These calculated values have been blurred a little, so none is exact.

For Sn in place of Al, Ga or In at the interface of In0.5Al0.5As on In0.5Ga0.5As(001) (1.44×10¹⁴ per cm²), the approximate r²SCAN partition energy (inside In0.5Al0.5As less inside In0.5Ga0.5As) is about 0.1 eV.
The short answer is that the approximate r²SCAN segregation energy (from the interior of Si) for In in place of Si at the interface of GaP on Si(001) (0.84×10¹⁴ per cm²) is -0.92 eV.
We report the approximate r²SCAN+rVV10 with HSE06 band edges hole barrier from the lower sheet into the upper for a vertical BiITe/In2Se3-tet heterostructure of monolayers (remark: this method failed a lab check: barrier for holes) as about 0.2 eV.
Based on approximate r²SCAN, the migration barrier (within the (1 0 0) plane) for migration of the Sb interstitial in monoclinic zirconium dioxide (No. 14, q=-1) is estimated at about 1.7 eV.
For the Zn_{Ga}–S_{O} complex in monoclinic gallium(III) oxide, approximate r²SCAN gives the metastable transition level above valence band (+4/+3) as -0.1 eV.
[approximate r²SCAN] The shift of the band offsets (Si0.75Ge0.25 less Si) for Sn in place of Ge or Si at the interface of Si0.75Ge0.25 on Si(110) (1.19×10¹⁴ per cm²) (remark: the alloy is an ordered stand-in) is 0.03 eV.
Checked the approximate HSE migration barrier (in all three dimensions) for In-vacancy-assisted migration of In-site B in bixbyite indium(III) oxide (No. 206, q=-3) and got 2.1 eV.
The electron barrier from the first layer into the second for the GaAs1−xPx (x = 0.5)–GaAs1−xPx (x = 0.75) heterointerface on a (001) GaP substrate, according to approximate HSE06 + spin-orbit coupling, is 0.1 eV.
Based on approximate HSE, the energy relative to the main interface site (in place of Ge, in the first atomic layer of Ge) for the Ge/Si(111) heterojunction with Al on an interfacial Ge or Si site (1.95×10¹⁴ atoms/cm²) is estimated at 0.1 eV.
Modelling the point defect Va_{Ga} in monoclinic gallium(III) oxide (remark: the host may rearrange around v_Ga(-2); v_Ga can rearrange into a lower defect) with approximate PBE0, one finds that the transition level above valence band (-2/-3) is 2.43 eV.
The table lists the approximate HSE transition level above valence band (-2/-3) for the Va_{Al}–Zn_{Al} complex in wurtzite aluminum nitride (remark: Zn_Al–v_Al can rearrange into a lower defect) as about 2.6 eV.
Using approximate r²SCAN, we find that the energy relative to the main interface site (in place of As, in the eighth atomic layer of GaAs) for substitutional C on the As site at the In0.25Ga0.75As/GaAs(001) interface (1.56×10¹⁴ atoms/cm²) is 0.13 eV.
